# Surrogate-model predictions for real and hypothetical materials (not calculations)

ML-DFT-r2SCAN run on titanium in P63/mmc, single vanadium impurity atom finished: enthalpy of solution from the pure element = 0.46 eV
ML-r²SCAN+rVV10 run on La0.67Hf0.33OxNy glass (N/(N+O) = 0.06) (remark: a learned potential made the glass) finished: modulus of elasticity = 93 GPa